Estimated by a model fitted to DFT

Within ML-estimated HSE06, a vacancy of N next to interstitial K in wurtzite AlN (space group P63mc) is found to have a pair binding energy for V<sub>N</sub><sup>+</sup> + K<sub>i</sub><sup>+</sup> → (V<sub>N</sub>–K<sub>i</sub>)<sup>2+</sup> (positive = bound) of -0.02 eV.

Within ML-estimated HSE06, the Si vacancy complexed with Hf substituting for Si in beta-trisilicon tetranitride is found to have a pair binding energy for neutral defects (positive = bound) of 1.34 eV.

Within estimated HSE06, B on C's site next to F on C's site in 4H-SiC (space group P63mc) is found to have a pair binding energy for E<sub>F</sub> at the VBM (positive = bound) of 0.9 eV.

Sb on Si's site next to Zn on Ge's site in zinc-blende SiGe (space group F-43m) (an ordered alloy) was studied in ML-HSE06, where its pair binding energy for E<sub>F</sub> at midgap (positive = bound) equals 0.96 eV.

An interstitial H atom complexed with Na substituting for Mo in 2H-molybdenum(IV) sulfide was studied in surrogate HSE06, where its pair binding energy for Na<sub>Mo</sub><sup>-</sup> + H<sub>i</sub><sup>+</sup> → (Na<sub>Mo</sub>–H<sub>i</sub>)<sup>0</sup> (positive = bound) equals 1.32 eV.

Within estimated HSE06, Hf substituting for W complexed with Cl substituting for S in 2H-tungsten disulphide (space group P6<sub>3</sub>/mmc) is found to have a pair binding energy for neutral defects (positive = bound) of 1.98 eV.

Within ML-estimated HSE06, S substituting for O complexed with Ge substituting for Zn in wurtzite zinc(II) oxide is found to have a pair binding energy for Ge<sub>Zn</sub><sup>2+</sup> + S<sub>O</sub><sup>0</sup> → (Ge<sub>Zn</sub>–S<sub>O</sub>)<sup>2+</sup> (positive = bound) of -0.06 eV.

Within estimated HSE06, Hf on Ga's site next to Na on Ga's site in wurtzite GaN (space group P63mc) is found to have a pair binding energy for Hf<sub>Ga</sub><sup>+</sup> + Na<sub>Ga</sub><sup>0</sup> → (Hf<sub>Ga</sub>–Na<sub>Ga</sub>)<sup>+</sup> (positive = bound) of 0.33 eV.